{"compound": "amorphous B27C11N17H45 (at.%, ρ = 1.753 g/cm³)", "method": "ML-DFT (r2SCAN)", "remark": "a learned potential made the glass", "static relative permittivity εr": 4.89}
{"compound": "amorphous Si0.8Al0.2O0.688N0.808", "method": "ML-DFT (r2SCAN)", "remark": "a learned potential made the glass", "static relative permittivity εr": 7.23}
{"compound": "amorphous Nb85Lu15 oxynitride with 50% N", "method": "ML-DFT (r2SCAN)", "remark": "a learned potential made the glass", "static relative permittivity εr": 29.6}
{"compound": "amorphous 29.8Ga2O3·47.3SnO2·22.9Bi2O3", "method": "ML-DFT (r2SCAN)", "remark": "a learned potential made the glass", "static relative permittivity εr": 17.0}